A fitted model's guesses for known or invented materials (not simulated directly).

With ML-r²SCAN, we obtain for CdMg6O8Zn (P4/mmm) an electron polaron binding of 128 meV. Calculations on BH5In2SiSr (Cmc21) with ML-r²SCAN yield an electron polaron binding of 34 meV. Calculations on C30H34O2 (P-1) with ML-r²SCAN yield an electron polaron binding of 118 meV. With ML-r2SCAN+rVV10 and r2SCAN, we obtain for Na2Rh2GeSe6 (C2/m) an electron polaron binding of 18 meV. Calculations on La7Sc2In2N11 (C2) with ML-r²SCAN yield an electron polaron binding of 79 meV. Calculations on O8Te2Zr (P2/c) with ML-r²SCAN yield an electron polaron binding of 137 meV. Calculations on FPrSe (P4/nmm) with ML-r²SCAN yield an electron polaron binding of 46 meV. Calculations on Li6Y2Nb3SbO15 (I-4m2) with ML-r²SCAN yield an electron polaron binding of 209 meV. Calculations on Al4As4LaLi6Sb3 (Cm) with ML-r2SCAN+rVV10 and r2SCAN yield an electron polaron binding of 19 meV. With ML-r²SCAN, we obtain for HgInNO (Pmc21) an electron polaron binding of 21 meV. Calculations on BiCa7Cl27K10 (P-1) with ML-r2SCAN+rVV10 and r2SCAN yield an electron polaron binding of 212 meV. With ML-r2SCAN+rVV10 and r2SCAN, we obtain for Mg2Ga2Te5 (P-3m1) an electron polaron binding of 9 meV. With ML-r²SCAN, we obtain for Ga2O7Si2 (Fd-3m) an electron polaron binding of 140 meV. With ML-r²SCAN, we obtain for Al5Ga5Te6P6 (Pmm2) an electron polaron binding of 13 meV. With ML-r2SCAN+rVV10 and r2SCAN, we obtain for KAg2SbS4 (I222) an electron polaron binding of 25 meV. Calculations on Cs2Rb2NiAs2S8 (P-1) with ML-r2SCAN+rVV10 and r2SCAN yield an electron polaron binding of 81 meV.